A fitted model's guesses for known or invented materials:

Within ML-r2SCAN with HSE06's shift, amorphous Hf47Al42Ti11 oxide (remark: a learned potential made the glass; this method failed a lab check) is found to have an estimated optical gap E_opt from Tauc extrapolation of 4.32 eV.
Within ML-r2SCAN+rVV10, the (0001) surface of MgMnSe2 [R-3m] (from the bulk band edges) is found to have an ionisation energy of 5.76 eV.
Within ML-r2SCAN, strontium pyrovanadate [P-1] (remark: without LO-TO splitting) is found to have a maximum zone-center phonon frequency (no LO-TO splitting) of 943 cm^-1.
Within ML-r2SCAN, Ta4Mo2Ga3C3 [P-6m2] is found to have a plasma frequency ωp of 4.01 eV.
Within ML-r2SCAN, Y3Bi on amorphous HfO2 (remark: a learned potential made the glass; this method failed a lab check) is found to have a Φm,eff of 3.24 eV.
Mg2VO4 [I-42d] was studied in ML-r2SCAN+U, where its shear modulus G equals 36.2 GPa.
Within ML-r2SCAN+rVV10 with HSE06 band edges, the scheelite-type HfGeO4(001)/Re(0001) interface is found to have an electron injection barrier of 2.11 eV.
Within an ML model of the study of a defect (r2SCAN, against HSE06's band edges), Be on Al's site in AlN [F-43m] (remark: further charges may be stable) is found to have a defect formation energy (DFE) with EF at the center of the band gap, under defect-favoring growth conditions of 1.67 eV.
The (110) surface plane of Li4Eu3Mg5Bi3H11 [Pma2] was studied in ML-r2SCAN, where its ionisation energy equals 2.68 eV.
Within ML-r2SCAN, La6MnSb6Pt4 [P3m1] is found to have a plasma frequency ωp of 1.63 eV.
Within ML-r2SCAN, CsAsO3 [P21/c] (300 K) is found to have a lattice thermal conductivity κ_pure of isotopically pure material of 0.67 W m⁻¹ K⁻¹.
Within ML-r2SCAN, a neutral nickel-site vacancy (V(Ni)) in Mo2NiAl3 [Pmmm] (Ni-rich limit) is found to have an E_f of 2.05 eV.
Within ML-r2SCAN+U and HSE06, Li4Ni3Ti5O16 [I-42d] is found to have a high-frequency dielectric constant ε∞ of 5.06.
Within ML-r2SCAN, Li2ZnS2 [Ibam] (at 300 K) is found to have a lattice thermal conductivity κ_pure of isotopically pure material of 3.13 W m⁻¹ K⁻¹.
a Ti5Sn3/β-Ga2O3(001) Schottky junction was studied in ML-r2SCAN with HSE06 band edges (remark: this method failed a lab check), where its electron injection barrier equals -0.04 eV.
YAlBN3 [Pmm2] was studied in ML-r2SCAN, where its hole mass equals 1.06 m₀.
Within ML-r2SCAN, Sc2WRe3 [P63/mmc] is found to have an estimated electronic band gap of 0.00 eV.
LiMgB13C [Ima2] was studied in ML-DD-r2SCANH, where its estimated electronic band gap equals 2.81 eV.
ZnNiP2S6 [Cc] was studied in ML-r2SCAN and r2SCAN+rVV10, where its high-frequency dielectric constant ε∞ equals 6.44.
Within ML-r2SCAN, Na2MgVSn5Au [P63/mmc] is found to have an E_form of -0.18 eV atom⁻¹.
CuCdZnAlTe4 [I-4] was studied in ML-r2SCAN, where its hole mass equals 0.59 m₀.
largely disordered Mo3La on amorphous HfO2 was studied in ML-r2SCAN (remark: a learned potential made the glass), where its unrelaxed W_sep equals 3.35 J/m2.
CsRbN2O4 [Pnma] was studied in ML-r2SCAN+rVV10, where its E_form equals -1.07 eV atom⁻¹.
Within ML-r2SCAN+rVV10, the (01-18) surface plane of KBa2BiI2 [P-3m1] is found to have an E_surf of 0.34 J/m2.